Machine-learning estimates, not calculations

| Formula | Functional | Remark | Result |
|---|---|---|---|
| Pnma SrCaSi(001) on C2/m As2Te3(001) | estimated r²SCAN+rVV10 | - | work of interfacial separation 1.49 J/m^2 |
| orthorhombic VB (010)/β-Mn-type Mo$_{3}$Al$_{2}$C (100) interface | estimated r²SCAN+rVV10 | - | work of interfacial separation 5.77 J/m^2 |
| Pd(111) on B-ended ZrB2(0001) (aluminium diboride structure) | estimated r²SCAN+rVV10 | this method has passed no lab check, and failed one on pairs that react | work of separation (WoS) 4.66 J/m^2 |
| rutile IrO$_{2}$ (101)/β′-NbRu (101) interface | estimated r²SCAN+rVV10 | - | work of interfacial separation 4.7 J/m^2 |
| antifluorite Rh$_{2}$P (110)/tetragonal PaAs$_{2}$ (001) interface | estimated r²SCAN+rVV10 | - | work of interfacial separation 2.16 J/m^2 |
| Pm-3m TbHg(110) on R-3 NiTiO3(10-11) | estimated r²SCAN+rVV10 | this method failed a lab check: work of separation | work of interfacial separation 2.36 J/m^2 |
| hexagonal Re (0001)/cubic TiW (100) [bcc (100)] interface | estimated r²SCAN+rVV10 | - | work of interfacial separation 4.85 J/m^2 |
| monoclinic TiS$_{3}$ (10$\bar{1}$)/cubic BaZrO$_{3}$ (110) interface | estimated r²SCAN+rVV10 | - | work of interfacial separation 0.68 J/m^2 |
| hexagonal LaCu$_{2}$ (0001)/hexagonal BaAg$_{5}$ (0001) interface | estimated r²SCAN+rVV10 | - | work of interfacial separation 2.08 J/m^2 |
| Cu(001) on VB(111) (CrB structure) | estimated r²SCAN+rVV10 | this method has passed no lab check, and failed one on pairs that react | work of separation (WoS) 3.83 J/m^2 |
| fcc Co (111)/L12 Ni$_{3}$Si (100) interface | estimated r²SCAN+rVV10 | - | work of interfacial separation 4.63 J/m^2 |
| δ-UO$_{3}$ (110)/tetragonal MgSiAs$_{2}$ (101) interface | estimated r²SCAN+rVV10 | - | work of interfacial separation 1.08 J/m^2 |
| cubic LaSn$_{3}$ (110)/tetragonal BaTiO$_{3}$ (110) interface | estimated r²SCAN+rVV10 | this method failed a lab check: work of separation | work of interfacial separation 1.26 J/m^2 |
| Ni (001)/Ti-terminated Mn5Si3-type Ti$_{5}$Si$_{3}$ (0001) | estimated r²SCAN+rVV10 | this method has passed no lab check, and failed one on pairs that react | work of separation (WoS) 4.77 J/m^2 |
| Pnnm CrB4(001) on Fm-3m Pb(100) | estimated r²SCAN+rVV10 | - | work of interfacial separation 1.86 J/m^2 |
| tetragonal Ta$_{2}$Si (101)/rhombohedral SrCN$_{2}$ (11$\bar{2}$0) interface | estimated r²SCAN+rVV10 | this method failed a lab check: work of separation | work of interfacial separation 1.19 J/m^2 |
| L10 MnPt (101)/monoclinic Nb$_{2}$O$_{5}$ (100) interface | estimated r²SCAN+rVV10 | this method failed a lab check: work of separation | work of interfacial separation 1.4 J/m^2 |
| tetragonal Nb$_{5}$Se$_{4}$ (100)/fcc Pt (100) interface | estimated r²SCAN+rVV10 | - | work of interfacial separation 2.38 J/m^2 |
| β-W (110)/cubic Sc$_{3}$InN (110) interface | estimated r²SCAN+rVV10 | - | work of interfacial separation 3.45 J/m^2 |
| cubic Si (110)/orthorhombic Bi$_{2}$S$_{3}$ (100) interface | estimated r²SCAN+rVV10 | - | work of interfacial separation 1.24 J/m^2 |
| cubic LaTe (100)/chalcopyrite CuInTe$_{2}$ (001) interface | estimated r²SCAN+rVV10 | this method failed a lab check: work of separation | work of interfacial separation 1.22 J/m^2 |
| tetragonal GeO$_{2}$ (100)/orthorhombic BaGeO$_{3}$ (001) interface | estimated r²SCAN+rVV10 | - | work of interfacial separation 1.03 J/m^2 |
| fcc Al (100)/hexagonal ScAl$_{3}$C$_{3}$ (0001) interface | estimated r²SCAN+rVV10 | this method failed a lab check: work of separation | work of interfacial separation 1.39 J/m^2 |
| cubic ZrN (100)/tetragonal NbP (101) interface | estimated r²SCAN+rVV10 | - | work of interfacial separation 2.21 J/m^2 |
| tetragonal CuInSe$_{2}$ (101)/rhombohedral Ba$_{2}$NF (0001) interface | estimated r²SCAN+rVV10 | - | work of interfacial separation 0.74 J/m^2 |
| tetragonal Ta$_{2}$Ni (211)/WC-type ZrTe (11$\bar{2}$0) interface | estimated r²SCAN+rVV10 | - | work of interfacial separation 2.87 J/m^2 |
| fcc Au (110)/orthorhombic Cu$_{3}$Ge (001) interface | estimated r²SCAN+rVV10 | - | work of interfacial separation 2.63 J/m^2 |
| half-Heusler VFeSb (110)/tetragonal LaCuOSe (102) interface | estimated r²SCAN+rVV10 | - | work of interfacial separation 1.51 J/m^2 |
| tetragonal Pt$_{3}$Ge (112)/tetragonal SnO (001) interface | estimated r²SCAN+rVV10 | this method failed a lab check: work of separation | work of interfacial separation 1.77 J/m^2 |
| tetragonal BaWO$_{4}$ (001)/tetragonal LaOF (001) interface | estimated r²SCAN+rVV10 | - | work of interfacial separation 1.48 J/m^2 |
| Ca (001)/tungsten carbide-type MoC (10$\bar{1}$0) | estimated r²SCAN+rVV10 | this method has passed no lab check, and failed one on pairs that react | work of separation (WoS) 2.77 J/m^2 |
| Im-3m Ta(110) on F-43m BeTe(111)B | estimated r²SCAN+rVV10 | this method failed a lab check: work of separation | work of interfacial separation 1.73 J/m^2 |